Values estimated by a neural network for real and hypothetical materials:

formula	method	work of adhesion W_adh for rigid separation [J m⁻²]
InSe monolayer in contact with W(111)	ML-r²SCAN+rVV10	4.38